Machine-learning estimates, not calculations

Pm-3m Cu3Au(100)/Cmcm ZrSi2(010) by estimated r²SCAN+rVV10 → work of separation per unit area 4.3 J/m2
I4/mcm W2B(101)/P-3m1 PtSe2(0001) by estimated r²SCAN+rVV10 → work of separation per unit area 1.84 J/m2